Surrogate-model predictions

## zinc-blende ZnS, nickel–chromium defect pair (Ni_i–Cr_i)
ML-HSE results
pair binding energy (Cr_i (q = +1) + Ni_i (q = +1) → (Cr_i–Ni_i) (q = +2), > 0 is attractive): 0.06 eV

## 4H-SiC, chlorine–bismuth defect pair (Cl_C–Bi_C)
surrogate HSE results
pair binding energy (Bi_C (q = +1) + Cl_C (q = 0) → (Bi_C–Cl_C) (q = +1), > 0 is attractive): 0.59 eV

## HfO2 (Pca21), Lu on Hf's site next to Sr on Hf's site
ML-predicted HSE results
remark: shallow levels aren't counted
(0/-) level relative to the valence band maximum: 0.89 eV

## wurtzite AlN, oxygen–chlorine defect pair (O_N–Cl_N)
ML-predicted HSE results
pair binding energy (Cl_N (q = +2) + O_N (q = +1) → (Cl_N–O_N) (q = +3), > 0 is attractive): -0.94 eV

## rock-salt MgO, gallium–carbon defect pair (Ga_Mg–C_O)
ML-HSE results
remark: shallow levels aren't counted
(0/-) level relative to the valence band maximum: 3.73 eV

## β-Si3N4 (P6_3/m, no. 176), zirconium–magnesium defect pair (Zr_Si–Mg_Si)
estimated HSE results
pair binding energy (Mg_Si (q = 0) + Zr_Si (q = 0) → (Mg_Si–Zr_Si) (q = 0), > 0 is attractive): 0.55 eV

## zinc-blende CdTe (F-43m), Ta on Cd's site next to interstitial K
estimated HSE results
pair binding energy (p-type limit, E_F = E_v, > 0 is attractive): -0.24 eV

## Si2N2O (Cmc21), Ga on Si's site next to Mg on Si's site
estimated HSE results
pair binding energy (E_F = E_v + E_g/2, > 0 is attractive): -1.59 eV